Learned estimates of DFT results for known or invented materials (not simulated directly)

Within ML-r²SCAN+rVV10 shifted to the HSE06 gap, MgKP [P4/nmm] is found to have a static refractive index n(0) of 2.40.
Ca2Bi7O14 [P1] was studied in ML-r²SCAN shifted to the HSE06 gap, where its static refractive index n(0) equals 2.41.
Within ML-r²SCAN shifted to the HSE06 gap, AgHo3SiS7 [P6_3] is found to have a static refractive index n(0) of 2.58.
Ga2Ni2O5 [Pmma] was studied in ML-r²SCAN+U+rVV10 shifted to the HSE06 gap, where its static refractive index n(0) equals 2.00.
Within ML-r²SCAN shifted to the HSE06 gap, RbHS2O7 [P2_1/c] is found to have a static refractive index n(0) of 1.529.
Within ML-r²SCAN shifted to the HSE06 gap, AlRb3F6 [Fm-3m] is found to have a static refractive index n(0) of 1.407.
TaTi3FeO10 [C2/m] was studied in ML-r²SCAN+U shifted to the HSE06 gap, where its static refractive index n(0) equals 2.30.
Ti3Cr7La7Ba3O30 [P1] was studied in ML-r²SCAN+U shifted to the HSE06 gap, where its static refractive index n(0) equals 2.21.